{"formula": "ordered InAs0.875P0.125", "sg": "F-43m", "case": "carbon substituting for arsenic (CAs)", "xc": "ML-r2SCAN+rVV10 with HSE06 band edges", "remark": "further charges may be stable", "(+/0) charge transition level above the VBM [eV]": 0.01}
{"formula": "Mg2Tc3O8", "sg": "C2/m", "xc": "ML-r²SCAN", "CBM effective mass [mₑ]": 6.5}